# Learned estimates of DFT results for materials that may not exist

Compound	Space group	Method	Plasma frequency [eV]
BiS3	Cmcm	ML-r²SCAN+rVV10	3.78
monoclinic PdPt₈Zn₂	C2/m	ML-r2SCAN	3.25
orthorhombic La₂Al₃Sn	Pmm2	ML-r2SCAN	3.24
La7Zr7Ti7InGa7Pt7	F-43m	ML-r2SCAN	1.35
monoclinic La₃YCr₆Ni₂Ir₉	Cm	ML-r2SCAN	1.87
monoclinic Y₂Co₂Ga₃	C2/m	ML-r2SCAN	2.69
Y2Pd4Ag3	C2/m	ML-r2SCAN	4.25
ScIn5Ge6B6Pd3Pt3	P4mm	ML-r2SCAN	3.74
tetragonal Sc₈Ga₇AgPt₄₀	P4/mmm	ML-r2SCAN	3.31
tetragonal Na₂In₂Pt₄Au	P4̄2m	ML-r2SCAN	4.95
monoclinic Ca₅IrMg₂	C2/c	ML-r2SCAN	2.61
tetragonal Y₅Co₂Sb	I4/mcm	ML-r2SCAN	1.68
Ni2FeB4	Imma	ML-r2SCAN	3.08
hexagonal GdMgIn	P6̄2m	ML-r2SCAN	1.29
Sc14As3Br5N6	R3m	ML-r2SCAN	2.14
Dy5Zn2Cu3Pb5	P3m1	ML-r2SCAN	1.56
hexagonal GdPdAl	-	ML-r2SCAN	3.42
rhombohedral Ir₄SiTe₇	R3	ML-r2SCAN	1.41
Y2Lu4Ni2B18Rh	Pbam	ML-r2SCAN	2.46
tetragonal Hf₃Mn₂Pt	P4/mmm	ML-r2SCAN	3.34
orthorhombic Y₆Fe₅Ir	Immm	ML-r2SCAN	2.90
tetragonal Sr₂Pt₃GaAl₄	P4̄m2	ML-r2SCAN	4.69
Y6RhP2S3	C2/m	ML-r2SCAN	2.57
orthorhombic Pr₆Sc₃Ti₆Ni₂₉	P2₁2₁2	ML-r2SCAN	1.89
monoclinic Ni₈SnBi₂	C2/m	ML-r2SCAN	3.47
monoclinic Ni₇Sb₃	C2/m	ML-r2SCAN	3.78
LaHo4Ta4Co2C8	P-1	ML-r2SCAN	1.62
hexagonal CaCo₃Ga₂	P6/mmm	ML-r2SCAN	3.59
Al3InNi3Pd5	P-42m	ML-r2SCAN	4.59
tetragonal FePt₆In	P4/mmm	ML-r2SCAN	4.36
Y2AsS	P63/mmc	ML-r²SCAN+rVV10	3.93
tetragonal Fe₂CoPdP₂	P4/mmm	ML-r2SCAN	2.92